# Estimates from a network trained on simulations for real and hypothetical materials

[ML-r2SCAN+U] Mg3MnO4 in Pmmm: incompressibility = 163 GPa
[ML-r2SCAN] CuCd2(AsO4)2 in P-1, (001) facet, from the bulk band edges: valence band maximum below the vacuum level = 7.1 eV
[ML-r2SCAN] Ni(I) alloy at 550 K: free energy of solute segregation to grain boundaries = -1.3 eV
[ML-r2SCAN+rVV10] palladium monotelluride (0001) (P6_3/mmc)/BaAg5(0001) (P6/mmm) stack (remark: this method failed a lab check): work of interfacial separation = 1.8 J m⁻²
[ML-r2SCAN] Li5Mg2GaP4 in P2/c: ion-clamped dielectric constant = 7.0
[an ML model of a dielectric-dependent hybrid + SOC] junction between Ba0.5Pb0.5Zr0.5Sn0.5O3 and lanthanum lutetium oxide, coherently strained to (001)-oriented Sr0.5Pb0.5Zr0.75Ti0.25O3 (remark: this method failed a lab check): conduction band lineup (LaLuO3 measured from Ba0.5Pb0.5Zr0.5Sn0.5O3) = 2.6 eV
[ML-r2SCAN+rVV10] Ru3Ga2Sb5 in I-43m: E_form = -0.2 eV atom⁻¹
[ML-r2SCAN+rVV10] Pnma YF3(111) on R-3m TlErS2(0001) (remark: this method failed a lab check): work of interfacial separation = 0.4 J m⁻²
[ML-r2SCAN] columbite CdNb2O6: direction-averaged coefficient of linear thermal expansion (CLTE) at room temperature = 6 ppm/°C
[ML-DD-RSH-CAM] Ir2SiO5 in P21/c, O vacancy (remark: further charges may be stable): (0/-1) thermodynamic transition level above the valence band edge = 1.9 eV
[ML-BEEF-vdW, on RPBE's structures] Sr2AuAl3 in Cm, (010) facet: O adsorption energy (BEEF-vdW) = -2.5 eV
[ML-RPBE] PtNi2S2 in Pnma, (010) facet: RPBE adsorption energy of H = -0.2 eV
[ML-r2SCAN+rVV10] ScPtGa3 in I4mm: predicted band gap = 0.0 eV
[ML-r2SCAN] V6Co4Re3P2 in R-3m: predicted band gap = 0.0 eV
[ML-r2SCAN] ZrRhSi in P-62m, (10-10) surface: surface energy γ = 2.4 J m⁻²
[ML-r2SCAN] Nb15Ru in Pm-3m: rigidity modulus = 33 GPa